Properties predicted by machine learning for known or invented materials:

| formula | method | remark | work of separation [J/m²] |
|---|---|---|---|
| Rh(001) on TaN(001) (rock salt structure) | ML-r²SCAN+rVV10 | this method failed a lab check | 4.4 |
| Sc(0001) on a polar orthorhombic hafnia-structured ZrO2(100) substrate | ML-r²SCAN+rVV10 | this method failed a lab check | 2.8 |
| Al(001) on In2O3(11−20) (corundum structure) | ML-r²SCAN+rVV10 | this method failed a lab check | 2.2 |
| Ca(111) on a V-terminated SrVO3(001) substrate | ML-r²SCAN+rVV10 | this method failed a lab check | 3.0 |
| Cd(0001) on a KCl(110) substrate | ML-r²SCAN+rVV10 | this method failed a lab check | 0.3 |
| Ti(0001) on a SnO2(101) substrate | ML-r²SCAN+rVV10 | this method failed a lab check | 5.5 |
| Ir(111) on a ZnF2(110) substrate | ML-r²SCAN+rVV10 | this method failed a lab check | 0.7 |
| Pd(111) on NbC(110) (rock salt structure) | ML-r²SCAN+rVV10 | this method failed a lab check | 4.3 |
| Re(0001) on PbWO4(001) (scheelite structure) | ML-r²SCAN+rVV10 | this method failed a lab check | 1.1 |
| V(110) on a TaSi2(10−11) substrate | ML-r²SCAN+rVV10 | this method failed a lab check | 4.5 |
| CoAl(110) on a Ru-terminated RuSi(111) substrate | ML-r²SCAN+rVV10 | this method failed a lab check | 3.5 |
| Nb(110) on a VN(001) substrate | ML-r²SCAN+rVV10 | this method failed a lab check | 3.0 |
| CuZn(110) on Sc2O3(110) (bixbyite structure) | ML-r²SCAN+rVV10 | this method failed a lab check | 1.0 |
| Pd(111) on a C-terminated W2C(110) substrate | ML-r²SCAN+rVV10 | this method failed a lab check | 3.5 |
| Pt(111) on a Na2O(111) substrate | ML-r²SCAN+rVV10 | this method failed a lab check | 0.8 |
| RuAl(110) on a NiSi2(110) substrate | ML-r²SCAN+rVV10 | this method failed a lab check | 3.8 |
| Os(0001) on a 4H-structured SiC(11−20) substrate | ML-r²SCAN+rVV10 | this method failed a lab check | 3.5 |
| Ca(001) on LiGaO2(100) (β-NaFeO2 structure) | ML-r²SCAN+rVV10 | this method failed a lab check | 2.4 |
| AgMg(110) on YF3(001) (β-YF3 structure) | ML-r²SCAN+rVV10 | this method failed a lab check | 0.9 |
| Au(111) on a Hf-terminated HfB2(0001) substrate | ML-r²SCAN+rVV10 | this method failed a lab check | 4.3 |
| Os(0001) on TiO2(101) (rutile structure) | ML-r²SCAN+rVV10 | this method failed a lab check | 1.7 |
| TiN(001) on Si-ended CoSi(111) (FeSi structure) | ML-r²SCAN+rVV10 | this method failed a lab check | 2.3 |
| Fe(110) on a Sr-terminated SrZrO3(010) substrate | ML-r²SCAN+rVV10 | this method failed a lab check | 1.3 |
| Cu(111) on a PdCoO2(01−12) substrate | ML-r²SCAN+rVV10 | this method failed a lab check | 2.1 |
| Pt(001) on ReO3(110) (rhenium trioxide structure) | ML-r²SCAN+rVV10 | this method failed a lab check | 0.7 |
| Nb(110) on a PtSi(111) substrate | ML-r²SCAN+rVV10 | this method failed a lab check | 4.0 |
| Hf(0001) on a NbB(111) substrate | ML-r²SCAN+rVV10 | this method failed a lab check | 4.5 |
| Ir(111) on Ti-ended Ti2SC(0001) (211 MAX structure) | ML-r²SCAN+rVV10 | this method failed a lab check | 6.0 |
| CuAu(101) on LaOCl(001) (matlockite structure) | ML-r²SCAN+rVV10 | this method failed a lab check | 0.4 |
| CoAl(110) on a ZnAl2O4(001) substrate | ML-r²SCAN+rVV10 | this method failed a lab check | 1.0 |
| Rh(111) on RuSi(110) (caesium chloride structure) | ML-r²SCAN+rVV10 | this method failed a lab check | 4.7 |
| Pd(001) on a MoSi2(001) substrate | ML-r²SCAN+rVV10 | this method failed a lab check | 4.7 |